A fitted model's guesses for real and hypothetical materials.

ML-RPBE run on InRb₂I₃ [C2/m, No. 12], (201̄) face finished: H adsorption energy (RPBE) = 1.3 eV